Estimates, from a fitted model

compound | ML-estimated band gap energy [electron-volts]
Ag1 Al1 Te4 Zn2 | 1.99
Ba1 Bi2 Cs2 S5 | 1.58
CuAl<sub>0.78</sub>Ga<sub>0.22</sub>O<sub>2</sub> | 3.17
Li2 S4 Ti1 Zn1 | 2.35